Estimated by a model fitted to DFT

Calculations on a Ba3SnO(110)/Nb3Sn(100) stack with ML-predicted r2SCAN+rVV10 yield a work of separation of 1.41 J m⁻².
With ML-predicted r2SCAN+rVV10, we obtain for a Sb(0001)/TiW(100) [bcc (100)] stack a work of separation of 2.39 J m⁻².
Calculations on a Ca(100)/AgCl(100) stack with ML-predicted r2SCAN+rVV10 (remark: this method failed a lab check: work of separation) yield a work of separation of 1.79 J m⁻².
With ML-predicted r2SCAN+rVV10, we obtain for a PrPt2(110)/V3S(110) stack a work of separation of 2.99 J m⁻².
With ML-predicted r2SCAN+rVV10, we obtain for a Cd(0001)/Bi2O2Te(112) stack (remark: this method failed a lab check: work of separation) a work of separation of 0.65 J m⁻².
With ML-predicted r2SCAN+rVV10, we obtain for Cu(111) bonded to PtSi(111) (MnP structure) (remark: this method has passed no lab check, and failed one on pairs that react) a work of separation of 2.74 J m⁻².
With ML-predicted r2SCAN+rVV10, we obtain for a Ti2N(210)/CuGaTe2(103) stack (remark: this method failed a lab check: work of separation) a work of separation of 2.42 J m⁻².
With ML-predicted r2SCAN+rVV10, we obtain for a V3B4(001)/Sr4As2O(001) stack (remark: this method failed a lab check: work of separation) a work of separation of 1.33 J m⁻².
Calculations on Ce(111) on WO2(100) (tugarinovite structure) with ML-predicted r2SCAN+rVV10 (remark: this method has passed no lab check, and failed one on pairs that react) yield a work of separation of 2.62 J m⁻².
With ML-predicted r2SCAN+rVV10, we obtain for Fm-3m Cu(100) on F-43m HfPdSn(110) (remark: this method failed a lab check: work of separation) a work of separation of 3.23 J m⁻².
Calculations on a Zr3Si(100)/YRh2(100) stack with ML-predicted r2SCAN+rVV10 yield a work of separation of 4.07 J m⁻².
Calculations on a LiTa3O8(110)/Cu2SiS3(010) stack with ML-predicted r2SCAN+rVV10 yield a work of separation of 0.61 J m⁻².
Calculations on a Mo3Te4(10-11)/TbZn(110) stack with ML-predicted r2SCAN+rVV10 yield a work of separation of 1.92 J m⁻².
Calculations on Ni(001) bonded to SrMoO4(001) (scheelite structure) with ML-predicted r2SCAN+rVV10 (remark: this method failed a lab check: a work of adhesion's change between two substrates) yield a work of separation of 1.15 J m⁻².
With ML-predicted r2SCAN+rVV10, we obtain for a Cr5B3(001)/TaRu(110) stack a work of separation of 5.82 J m⁻².
With ML-predicted r2SCAN+rVV10, we obtain for a RuO2(100)/Zn2V2O7(111) stack (remark: this method failed a lab check: work of separation) a work of separation of 1.53 J m⁻².
Calculations on a Ba2HfS4(001)/Cu3NbS4(100) stack with ML-predicted r2SCAN+rVV10 yield a work of separation of 0.77 J m⁻².
With ML-predicted r2SCAN+rVV10, we obtain for a ZrTe2(0001)/CoPt(001) stack a work of separation of 1.38 J m⁻².
Calculations on a LaCu2(0001)/rhombohedral LaAlO3(01-12) stack with ML-predicted r2SCAN+rVV10 (remark: this method failed a lab check: work of separation) yield a work of separation of 1.23 J m⁻².
With ML-predicted r2SCAN+rVV10, we obtain for a FePt(100)/Zr5Al3C(10-10) stack a work of separation of 4.18 J m⁻².
With ML-predicted r2SCAN+rVV10, we obtain for an Ag(111)/ZnSnP2(110) stack (remark: this method failed a lab check: work of separation) a work of separation of 1.37 J m⁻².
With ML-predicted r2SCAN+rVV10, we obtain for Pnnm In4Te3(010) on Pnma YF3(010) a work of separation of 0.21 J m⁻².
With ML-predicted r2SCAN+rVV10, we obtain for a CoS2(100)/Pt(100) stack a work of separation of 2.46 J m⁻².
Calculations on a TcP3(100)/ScNbO4(010) stack with ML-predicted r2SCAN+rVV10 yield a work of separation of 0.71 J m⁻².
With ML-predicted r2SCAN+rVV10, we obtain for In(101) bonded to RuB2(110) (ruthenium diboride structure) (remark: this method has passed no lab check, and failed one on pairs that react) a work of separation of 1.8 J m⁻².
Calculations on an Y2C3(100)/SmSF(001) stack with ML-predicted r2SCAN+rVV10 (remark: this method failed a lab check: work of separation) yield a work of separation of 1.45 J m⁻².
Calculations on a CoSn(10-10)/Er2O2Se(0001) stack with ML-predicted r2SCAN+rVV10 (remark: this method failed a lab check: work of separation) yield a work of separation of 1.15 J m⁻².
With ML-predicted r2SCAN+rVV10, we obtain for Fm-3m TbTe(100) on I4/mmm In(001) a work of separation of 0.79 J m⁻².
With ML-predicted r2SCAN+rVV10, we obtain for a FeAl6(001)/Cs2SnCl6(111) stack (remark: this method failed a lab check: work of separation) a work of separation of 1.06 J m⁻².
Calculations on Fd-3m YRh2(100) on Fd-3m Bi2Ir2O7(100) with ML-predicted r2SCAN+rVV10 yield a work of separation of 4.34 J m⁻².
Calculations on a Cu3NbS4(100)/CuBSe2(101) stack with ML-predicted r2SCAN+rVV10 yield a work of separation of 0.78 J m⁻².
With ML-predicted r2SCAN+rVV10, we obtain for Pt3Sn(111) bonded to HfSi2(111) (C49 structure) (remark: this method has passed no lab check, and failed one on pairs that react) a work of separation of 3.23 J m⁻².